Task: estimate the ML-r2SCAN+rVV10 with HSE06 band edges result for V3Sb(100) (Pm-3n)/K2MgH4(001) (I4/mmm), fit 2 (remark: this method failed a lab check).
Answer: Schottky barrier height for electrons 1.3 eV